Machine-learning estimates, not calculations

Compound & Symmetry & Case & Theory & Remark & Result \\
\hline
HfO2 & P21/c & migration of interstitial Fe, monoclinic, charge 0 & estimated HSE06 & - & diffusion barrier 2.3 eV \\
rutile GeO2 & - & N at a site normally held by O adjacent to S occupying one O site & surrogate HSE06 & shallow levels aren't counted & 0/-1 level relative to the VBM 2.31 eV \\
4H-SiC & P63mc & nearest-neighbor pair of interstitial fluorine and interstitial chromium & surrogate HSE06 & - & binding energy associated with Cr_i(+1) + F_i(-1) → Cr_i–F_i(0) 1.06 eV \\
tetragonal ZrO2 & - & Cl_i in charge state +3 & estimated r2SCAN & - & rate-limiting migration barrier 1.43 eV \\
bulk 2H-MoS2 & - & -1 state of diffusing H interstitials & surrogate r2SCAN & - & diffusion barrier 0.75 eV \\
wurtzite AlN & - & nearest-neighbour pair of the Mn-on-Al substitution and Mo at a site normally held by Al & ML-HSE06 & - & complex binding energy with E_F at the valence band's top -1.96 eV \\
wurtzite BeO & - & K_Be-Cr_i complex & surrogate HSE06 & shallow levels aren't counted & location of ε(+2/+1) above the valence band edge 2.42 eV \\
periclase (MgO) & - & nearest-neighbor pair of indium at a magnesium site and arsenic on the oxygen site & surrogate HSE06 & shallow levels aren't counted & +2/+1 transition level relative to the CBM (downward) 4.93 eV \\
cubic Sc2O3 & - & As_O substitutional defect directly beside the Sc vacancy & ML-estimated HSE06 & - & complex binding energy, As_O(-1) + v_Sc(-3) → As_O–v_Sc(-4) 0.08 eV \\
Hf0.5Zr0.5O2 in hafnia's polar orthorhombic form, with Hf and Zr in alternate (001) planes & - & nearest-neighbour pair of C on the Hf sublattice and the H interstitial & ML-predicted HSE06 & - & fixed-charge binding energy for C_Hf(-4) + H_i(-1) → C_Hf–H_i(-5) 1.38 eV \\
wurtzite ZnO & - & C in place of one O atom paired with Cl in place of one O atom & estimated HSE06 & shallow levels aren't counted & ε(+1/0) above the valence band maximum 1.62 eV \\
rutile TiO2 & - & vacancy-mediated Mo_Ti (V_Ti partner) [-2] & estimated HSE06 & - & kinetic barrier to long-range diffusion 2.34 eV \\